# A fitted model's guesses for materials that may not exist (not simulated directly)

Task: estimate the ML-r2SCAN+U shifted to the HSE06 gap result for CoAuF5 (C2/c).
Answer: direct absorption at 589 nm 0.0 per μm